{"compound": "Tl2Ca2HfTa2O10", "space_group": "P21/c", "method": "ML-r2SCAN", "static ε_r": 38.6}
{"compound": "P(010)/TiO2(100) (P4_2/mnm), coincidence cell 2", "method": "ML-r²SCAN+rVV10 with HSE06 band edges", "valence band offset ΔE_v (positive if lower in TiO2) [eV]": 3.08}
{"compound": "InPaF6", "space_group": "C2/m", "method": "ML-r²SCAN+rVV10", "predicted bandgap [eV]": 2.46}
{"compound": "Sn3Mo15S19", "space_group": "P2_1/m", "method": "ML-r2SCAN", "B_0 [GPa]": 54}
{"compound": "K2CuTaSe4", "space_group": "Fddd", "method": "ML-r²SCAN+rVV10", "remark": "without LO-TO splitting", "highest-frequency Γ mode without LO–TO splitting [cm^-1]": 297}
{"compound": "Cs2Y2PaS6", "space_group": "C2/m", "method": "ML-r²SCAN+rVV10", "remark": "without LO-TO splitting", "highest-frequency Γ mode without LO–TO splitting [cm^-1]": 302}
{"compound": "crystalline TiAlN2 electrode on a-SiO2", "method": "ML-r2SCAN", "remark": "a learned potential made the glass", "rigid work of separation [J m-2]": 1.21}
{"compound": "TiO2-terminated cubic perovskite-type BaTiO3(001)/Ga(010) interface", "method": "ML-r²SCAN+rVV10 with HSE06 band edges", "Schottky barrier to the conduction band [eV]": -0.02}
{"compound": "Ca4Zn3Ga2Ag5Pd7", "space_group": "P-3c1", "method": "ML-r2SCAN", "plasma energy [eV]": 4.50}
{"compound": "SrO(100) on top of LuRh2(111)", "method": "ML-r²SCAN+rVV10", "remark": "this method failed a lab check", "work of separation [J m-2]": 1.71}
{"compound": "amorphous Si87P13 oxynitride with 42% N", "method": "ML-r²SCAN with HSE06's shift", "remark": "a learned potential made the glass; this method failed a lab check", "predicted band gap energy by the Tauc method [eV]": 5.30}
{"compound": "TiSnO4", "space_group": "Pmn2_1", "method": "ML-r2SCAN", "isotropic average of the lattice thermal conductivity tensor at 300 K without isotopic disorder (phonon Boltzmann equation, r2SCAN meta-GGA) [W/m-K]": 11.0}
{"compound": "SnSe2 monolayer in contact with NiSi2(110)", "method": "ML-r²SCAN+rVV10 with HSE06 band edges", "remark": "this method failed a lab check", "Schottky barrier to the conduction band [eV]": 0.12}
{"compound": "Y3Mg6Mn2Al3", "space_group": "C2/m", "method": "ML-r2SCAN", "formation enthalpy [eV/atom]": -0.17}
{"compound": "PbTi3O7", "space_group": "P2_1/m", "system": "substitutional N on the O site, at the defect's most favorable μ limit", "method": "ML-r²SCAN with HSE06 band edges", "remark": "further charges may be stable", "E_form (E_F at midgap) [eV]": 2.03}
{"compound": "Co on top of Si(001), with segregated In", "method": "ML-r²SCAN with HSE06 band edges", "remark": "this method failed a lab check", "Schottky barrier to the conduction band [eV]": 0.57}